# ML estimates for known or invented materials (not calculations)

Calculations on the a-SiO<sub>2</sub>/a-HfO<sub>2</sub> heterostructure with a ternary oxide interlayer of 75 cation% Na and 25 cation% Ga with ML-r2SCAN meta-GGA (remark: a learned potential made the glass; this method failed a lab check; the HfO2 is largely crystalline) yield a change in threshold voltage of -1.212 V.